At the ML-DFT-r2SCAN level, the (100) surface of Ag2ZnSiO4 (I-4) (from the bulk band edges) shows an ionization potential of 6.5 eV.